Estimates, from a fitted model

Columns: ML-estimated electron effective mass [m₀]; ML-estimated Debye temperature [K]; ML-estimated modulus of compression [GPa]; ML-estimated T_m [K]
Cd1.15Sc1.7Sn0.03Ti0.12O4 is 0.75, 466, 160, 2019
Y2NdIS4 is 0.88, 255, 54, 1781
copper fluoride (CuF) is 0.68, 233, 62, 867
Ge2SiTe4 is 0.294, 163, 24.6, 706
silver bismuth sulfide (AgBi5S8) [Fd-3m, #227] is 0.251, 182, 54, 1037
thallium chromium chloride (Tl2CrCl6) is 1.26, 148, 19.4, 730
Zn0.92Cd0.08Se is 0.140, 266, 63, 1620
lead tin selenide (Pb0.39Sn0.61Se) is 0.072, 190, 51, 1145